# Values estimated by a neural network for real and hypothetical materials (not simulated directly)

compound	symmetry	case	functional	κ_lat [W/(m·K)]
CaLiN	F4̄3m, cubic	at 300 K	ML-r²SCAN	13.3
As₂BaBi₂CdO₁₀	P1̄, triclinic	at 300 K	ML-r²SCAN	1.19